Task: estimate the ML-r²SCAN+U result for NbMo3Sb2(AsO4)6 (P1).
Answer: CBM effective mass 13 m_e

Task: estimate the ML-r²SCAN result for Li4Zr3Ge7F44 (I-42m).
Answer: CBM effective mass 10 m_e

Q: What does ML-r²SCAN+rVV10 give for C16H16SrO2Ru (P-1)?
A: The CBM effective mass is 8 m_e.

Task: estimate the ML-r²SCAN+rVV10 result for Cs2SnSe4 (C2/m).
Answer: CBM effective mass 0.9 m_e

Q: What does ML-r²SCAN give for Rb2Pt(H2O2)(SnN)4 (C2/c)?
A: The CBM effective mass is 0.5 m_e.

Q: What does ML-r²SCAN+rVV10 give for Cd3TeSeS (P3m1)?
A: The CBM effective mass is 0.12 m_e.

Task: estimate the ML-r²SCAN+U result for NpCd2Fe5O11 (Cmcm).
Answer: CBM effective mass 7 m_e

Task: estimate the ML-r²SCAN+rVV10 result for RbLiHfS3 (C2/c).
Answer: CBM effective mass 0.9 m_e

Task: estimate the ML-r²SCAN+rVV10 result for C14H16F3NaO2 (P-1).
Answer: CBM effective mass 7 m_e

Q: What does ML-r²SCAN+U give for SrCr2O4 (Fd-3m)?
A: The CBM effective mass is 1.2 m_e.

Q: What does ML-r²SCAN+rVV10 give for Rb2Sc2NpS6 (C2/m)?
A: The CBM effective mass is 5 m_e.

Q: What does ML-r²SCAN+rVV10 give for S12H6Br4 (C2/c)?
A: The CBM effective mass is 1.8 m_e.

Task: estimate the ML-r²SCAN+rVV10 result for N19H14O3 (P-1).
Answer: CBM effective mass 21 m_e

Q: What does ML-r²SCAN+rVV10 give for HgH30C27Br2N6 (P1)?
A: The CBM effective mass is 6 m_e.

Q: What does ML-r²SCAN give for SrAl2GeO6 (C2/c)?
A: The CBM effective mass is 0.5 m_e.

Q: What does ML-r²SCAN give for Tb3GaS6 (Pnnm)?
A: The CBM effective mass is 0.5 m_e.

Q: What does ML-r²SCAN give for Sr6Mg5Zn10Cu4O25 (C2/m)?
A: The CBM effective mass is 7 m_e.

Q: What does ML-HSE06 with spin-orbit coupling where it matters, over all directions give for MgAlWN3 (P63/mmc)?
A: The CBM effective mass is 0.5 m_e.

Q: What does ML-r²SCAN give for Li3CaSbO5 (P-1)?
A: The CBM effective mass is 0.6 m_e.

Q: What does ML-r²SCAN give for Cs3OsF7 (P4/mbm)?
A: The CBM effective mass is 30 m_e.

Q: What does ML-r²SCAN+rVV10 give for Sn8H8SBr8O7 (P3_1)?
A: The CBM effective mass is 0.9 m_e.

Q: What does ML-r²SCAN give for Nd3AlO6 (Cmc21)?
A: The CBM effective mass is 1.1 m_e.

Q: What does ML-r²SCAN give for FrLa(TeO4)2 (P-3)?
A: The CBM effective mass is 0.7 m_e.

Q: What does ML-r²SCAN+rVV10 give for C8H12O8Si (P-42_1c)?
A: The CBM effective mass is 5 m_e.

Q: What does ML-r²SCAN give for BaTm6Si7O24 (P21/m)?
A: The CBM effective mass is 0.5 m_e.

Q: What does ML-r²SCAN+rVV10 give for C8H9NO9Zn (Cm)?
A: The CBM effective mass is 6 m_e.

Q: What does ML-r²SCAN+rVV10 give for Ba6PN2Cl3 (C2/m)?
A: The CBM effective mass is 0.6 m_e.

Task: estimate the ML-r²SCAN result for Y3Fe9O8F20 (I-4).
Answer: CBM effective mass 22 m_e

Q: What does ML-r²SCAN+rVV10, without spin-orbit coupling, over all directions give for Mg2Tl2SnSb2Te8 (C2/c)?
A: The CBM effective mass is 0.3 m_e.

Q: What does ML-r²SCAN give for Na4AgCl5 (P3m1)?
A: The CBM effective mass is 0.5 m_e.

Task: estimate the ML-r²SCAN+rVV10 result for NbBr4Cl (P-1).
Answer: CBM effective mass 4 m_e

Task: estimate the ML-r²SCAN result for Ba9Sr4Be3O16 (P2_1).
Answer: CBM effective mass 1.0 m_e